| Formula | Method | Remark | Unrelaxed W$_{sep}$ [J/m2] |
|---|---|---|---|
| crystalline Au$_{3}$Ni/a-ZrO$_{2}$ interface | ML-r²SCAN | a learned potential made the glass | 0.80 |
| largely disordered ReY/a-Al$_{2}$O$_{3}$ interface | ML-r²SCAN | a learned potential made the glass | 4.23 |
| CaMg/a-ZrO$_{2}$ interface | ML-r²SCAN | a learned potential made the glass | 2.92 |
| crystalline NbZr on amorphous Al2O3 | ML-r²SCAN | a learned potential made the glass | 3.66 |
| Cd$_{3}$Si/a-SiO$_{2}$ interface | ML-r²SCAN | a learned potential made the glass | 0.21 |
| LaSi/a-Al$_{2}$O$_{3}$ interface | ML-r²SCAN | a learned potential made the glass | 2.40 |
| MgPt/a-ZrO$_{2}$ interface | ML-r²SCAN | a learned potential made the glass | 2.23 |
| TcSr/a-ZrO$_{2}$ interface, with 2 interfacial O atoms per nm² | ML-r²SCAN | a learned potential made the glass | 3.03 |
| crystalline Os/a-ZrO$_{2}$ interface | ML-r²SCAN | a learned potential made the glass | 1.74 |
| crystalline TiN/a-ZrO$_{2}$ interface, with 4.5 interfacial O atoms per nm² | ML-r²SCAN | a learned potential made the glass | 4.91 |
| V3Pt on amorphous HfSiO4 | ML-r²SCAN | a learned potential made the glass | 1.90 |
| Cu$_{3}$Be/a-Al$_{2}$O$_{3}$ interface | ML-r²SCAN | a learned potential made the glass | 1.51 |
| Al$_{3}$La/a-Al$_{2}$O$_{3}$ interface | ML-r²SCAN | a learned potential made the glass | 1.75 |
| TiSi$_{3}$/a-HfO$_{2}$ interface, with 2 interfacial O atoms per nm² | ML-r²SCAN | a learned potential made the glass | 2.75 |
| Be$_{3}$Ir/a-HfO$_{2}$ interface, with 7 interfacial O atoms per nm² | ML-r²SCAN | a learned potential made the glass | 3.95 |
| TaW on amorphous Al2O3 with 7 O/nm² between them | ML-r²SCAN | a learned potential made the glass | 1.99 |
| crystalline WAlN$_{2}$/a-SiO$_{2}$ interface | ML-r²SCAN | a learned potential made the glass | 1.61 |
| crystalline Ta$_{3}$YN$_{4}$/a-ZrO$_{2}$ interface, with 7 interfacial O atoms per nm² | ML-r²SCAN | a learned potential made the glass | 4.35 |
| V$_{3}$Si/a-SiO$_{2}$ interface | ML-r²SCAN | a learned potential made the glass | 1.43 |
| crystalline Ti$_{3}$ZrC$_{4}$/a-Al$_{2}$O$_{3}$ interface, with 2 interfacial O atoms per nm² | ML-r²SCAN | a learned potential made the glass | 3.34 |
| Fe3Ni on amorphous ZrO2 | ML-r²SCAN | a learned potential made the glass | 2.13 |
| Ru3Hf on amorphous ZrO2 | ML-r²SCAN | a learned potential made the glass | 3.05 |
| AsW on amorphous HfSiO4 | ML-r²SCAN | a learned potential made the glass | 0.31 |
| AuCa on amorphous SiO2 | ML-r²SCAN | a learned potential made the glass | 1.88 |
| crystalline Ta$_{3}$TiN$_{4}$/a-ZrO$_{2}$ interface | ML-r²SCAN | a learned potential made the glass | 1.92 |
| Mg3Al on amorphous Al2O3 | ML-r²SCAN | a learned potential made the glass | 1.63 |
| Pb$_{3}$Mo/a-SiO$_{2}$ interface | ML-r²SCAN | a learned potential made the glass | 0.06 |
| Be$_{3}$Lu/a-ZrO$_{2}$ interface | ML-r²SCAN | a learned potential made the glass | 3.86 |
| crystalline Mo/a-ZrO$_{2}$ interface | ML-r²SCAN | a learned potential made the glass | 2.42 |
| AuHf on amorphous HfO2 with 4.5 O/nm² between them | ML-r²SCAN | a learned potential made the glass | 4.15 |
| CoCa/a-SiO$_{2}$ interface | ML-r²SCAN | a learned potential made the glass | 2.18 |
| CoSi/a-ZrO$_{2}$ interface | ML-r²SCAN | a learned potential made the glass | 1.48 |